monoclinic Fe(H2PaO4)3 in Pm; ML-r2SCAN+U shifted to the HSE06 gap; threshold energy for direct absorption of 10 per micrometer 4.58 eV
tetragonal Sr4Si6Ni7P2Ru in I-4; ML-DFT (r2SCAN); spectral width of the hyperbolic regime 0.000 eV